CdIn3AsS4 (space group P1) by ML-r2SCAN -> high-frequency dielectric constant 6.36
Sn4TeS3 (space group Pmn21) by ML-r2SCAN -> ε_∞ (r2SCAN) 18.0
Ba31ScO31N (space group P4mm) by ML-HSEsol -> high-frequency dielectric constant 3.68
KZnTiNbO6 (space group R3) by ML-HSE06 -> high-frequency dielectric constant 4.12
ordered BaHf0.5Zr0.5SeO6 (space group P-1) by ML-r2SCAN -> high-frequency dielectric constant 3.46
SrMoS4 (space group I41/a) by ML-r2SCAN -> ε_∞ (r2SCAN) 6.76
CeDyS3 (space group P21) by ML-r²SCAN and r²SCAN+rVV10 -> high-frequency dielectric constant 7.01
LiCu5V2Se8 (space group Pm) by ML-r2SCAN -> ε_∞ (r2SCAN) 7.42
RaY2Se4 (space group P3221) by ML-r2SCAN -> ε_∞ (r2SCAN) 6.07
Rb3Na4Ti4Pb3O14 (space group Imm2) by ML-HSE06 -> high-frequency dielectric constant 4.07
Ba2Bi2O2S3 (space group C2/m) by ML-HSE06 -> high-frequency dielectric constant 6.74
Ba8Hg4Te3S6O3 (space group P-1) by ML-HSE06 -> high-frequency dielectric constant 5.62